Task: estimate the ML-r2SCAN+rVV10 result for WOF4 [I4].
Answer: m*<sub>DOS</sub>,h 20 m_0

Q: What does ML-r2SCAN shifted to the HSE06 gap give for Ba2Sr(AsO4)2 [R-3m]?
A: The ideal solar conversion efficiency of a 0.5 micron thick PV cell without phonon-assisted absorption is 0 %.

Task: estimate the ML-r2SCAN result for C<sub>6</sub>H<sub>6</sub>O<sub>2</sub>S [P2<sub>1</sub>/c, #14].
Answer: ionic permittivity 0.9

Task: estimate the ML-r2SCAN+rVV10 with HSE06 band edges result for O<sub>Bi</sub> in Ca<sub>2</sub>BiF (calcium bismuth fluoride) [P2<sub>1</sub>/c, #14] (in the growth that favours it most) (remark: further charges may be stable).
Answer: defect formation energy of the +1 charge state for E<sub>F</sub> at the valence band edge 1.5 eV

Task: estimate the ML-r2SCAN+rVV10 result for Sr<sub>4</sub>Te<sub>3</sub>S [P2/c, #13].
Answer: zero-point energy correction 20 meV/atom

Task: estimate the ML-r2SCAN+rVV10 result for Mg<sub>2</sub>Y<sub>4</sub>Sb<sub>3</sub>F<sub>2</sub> [I4/mmm, #139].
Answer: ε″(633 nm) 7

Task: estimate the ML-r2SCAN result for TlMg2NiO5 [Immm].
Answer: effective mass of electrons along the crystallographic c axis 2.0 m_0

Q: What does ML-r2SCAN give for PuPd12 [I4/mmm]?
A: The hydrostatic bulk modulus is 165 GPa.